tetragonal GdRuO$_4$ (P4/nbm, tetragonal) by ML-r2SCAN+U => hole mass (in the ab plane) 3.7 m_e